| formula | space group | theory | sub-bandgap reflectance |
|---|---|---|---|
| I24 Sc7 Y1 | P2₁/c | ML-DFT-HSE06 | 0.132 |